ML-r2SCAN+rVV10 gives C20H34N4O18U2 (P-1) a mean electron mass of 38 electron masses.